# Machine-learning estimates for possibly hypothetical materials

We ran ML-r2SCAN with HSE06's shift on Ti21.8Al17.8O40.5N19.9 glass (remark: a learned potential made the glass; this method failed a lab check) and found that its predicted optical gap E_opt from Tauc extrapolation is 3.4 eV.
We ran ML-r2SCAN with HSE06's shift on amorphous Ge67Ni23Si10 oxide (remark: a learned potential made the glass; this method failed a lab check) and found that its predicted optical gap E_opt from Tauc extrapolation is 4.5 eV.
We ran ML-r2SCAN with HSE06's shift on amorphous Ge31Nb23As7Se39 (remark: a learned potential made the glass; this method failed a lab check) and found that its predicted optical gap E_opt from Tauc extrapolation is 1.4 eV.
We ran ML-r2SCAN with HSE06's shift on Si21.9B12.4Na2.2O63.5 glass (remark: a learned potential made the glass; this method failed a lab check) and found that its predicted optical gap E_opt from Tauc extrapolation is 7.9 eV.
We ran ML-r2SCAN with HSE06's shift on ZnTeSe glass (atomic ratio Zn:Te:Se = 6:38:56) (remark: a learned potential made the glass; this method failed a lab check) and found that its predicted optical gap E_opt from Tauc extrapolation is 0.8 eV.
When amorphous Ta50Mg50 oxide is calculated with ML-r2SCAN with HSE06's shift (remark: a learned potential made the glass; this method failed a lab check), the predicted optical gap E_opt from Tauc extrapolation is 5.0 eV.
We ran ML-r2SCAN with HSE06's shift on amorphous Zr75Co17Ta8 oxide (remark: a learned potential made the glass; this method failed a lab check) and found that its predicted optical gap E_opt from Tauc extrapolation is 4.5 eV.
When amorphous Ta68Zr32 oxide is calculated with ML-r2SCAN with HSE06's shift (remark: a learned potential made the glass; this method failed a lab check), the predicted optical gap E_opt from Tauc extrapolation is 4.7 eV.
When W18.9La9.7O71.3 glass is calculated with ML-r2SCAN with HSE06's shift (remark: a learned potential made the glass; this method failed a lab check), the predicted optical gap E_opt from Tauc extrapolation is 4.4 eV.
We ran ML-r2SCAN with HSE06's shift on AsSeS glass (atomic ratio As:Se:S = 12:64:24) (remark: a learned potential made the glass; this method failed a lab check) and found that its predicted optical gap E_opt from Tauc extrapolation is 1.6 eV.
When Hf27.7Lu5.5Si1O65.8 glass is calculated with ML-r2SCAN with HSE06's shift (remark: a learned potential made the glass; this method failed a lab check), the predicted optical gap E_opt from Tauc extrapolation is 5.5 eV.
When amorphous Co77Si23 oxide is calculated with ML-r2SCAN with HSE06's shift (remark: a learned potential made the glass; this method failed a lab check), the predicted optical gap E_opt from Tauc extrapolation is 3.9 eV.